Within ML-r2SCAN, Na3Cr(PO4)2 in C2/m is found to have a static relative permittivity of 8.9.

Within ML-r2SCAN, Bi₈O in Fm3̄m is found to have an estimated band gap of 0.00 eV.